Predictions of a model fitted to DFT for materials that may not exist.

- melt-quenched amorphous S-As (13 at.% As, balance S): ML-HSE (remark: a learned potential made the glass) predicted energy gap excluding band tails 3.06 eV
- Ga6Cd4ZnBe3S22 (P21): ML-DD-r2SCANH predicted energy gap 3.43 eV
- cubic SrF2(110)/cubic CeO2(111) heterointerface: ML-r2SCAN+rVV10 with HSE06 band edges hole barrier from the film into the substrate -2.45 eV
- 4H-SiC(0001) contacted by Zr2Rh: ML-r2SCAN with HSE06 band edges (remark: this method failed a lab check) barrier height ΦBn 1.13 eV
- Al0.75Ga0.25N/In0.125Al0.375Ga0.5N, pseudomorphic on AlN(0001): ML-HSE06 + spin-orbit coupling (remark: this method failed a lab check) hole barrier from the first layer into the second layer -0.64 eV
- Sr0.5Pb0.5SnO3/Sr0.5Ca0.5ZrO3 on LaSc0.25In0.75O3(001): an ML model of a dielectric-dependent hybrid + spin-orbit coupling (remark: this method failed a lab check) electron barrier from the first layer into the second layer 1.86 eV
- BeSrF4 (I41/a): ML-DD-r2SCANH predicted energy gap 11.26 eV
- Bi15TlBr48 (Cm): ML-HSE06+D3 predicted energy gap 2.37 eV
- Pa2O5 (P21/m): ML-r2SCAN+rVV10 (remark: without LO-TO splitting) maximum zone-center phonon frequency (no LO-TO splitting) 739 cm-1
- P21/c SrNb2O6(010) on R-3 MgPdF6(01-12): ML-r2SCAN+rVV10 with HSE06 band edges hole barrier from the film into the substrate 2.17 eV
- hexagonal Ti(0001)/wurtzite-derived Mg2PN3(100): ML-r2SCAN+rVV10 with HSE06 band edges (remark: this method failed a lab check) barrier height ΦBn 2.19 eV
- Zr2Sr3BaN4O2 (P-1): ML-r²SCAN εs 24.2
- Ca in Al at 700 K: ML-r²SCAN free energy of solute segregation to grain boundaries -1.07 eV
- hexagonal BN(0001)/cubic MgSe(100) heterointerface: ML-r2SCAN+rVV10 with HSE06 band edges hole barrier from the film into the substrate -1.41 eV
- melt-quenched amorphous zinc gallium tin oxide (Zn0.67Ga0.22Sn0.11O1.22): ML-r2SCAN+rVV10 (remark: a learned potential made the glass) E 101 GPa
- Bi4Au3Y3 (I-43d), S_Bi center: ML-r2SCAN+rVV10 with HSE06 band edges (remark: further charges may be stable) charge-state transition level (0/+) referenced to the VBM 0.72 eV